Output of a DFT surrogate (not calculations):

ML-r2SCAN+rVV10 run on TiO2(101) [I41/amd]/cubic RbF(100) (remark: this method failed a lab check) finished: work of separation = 0.47 J/m²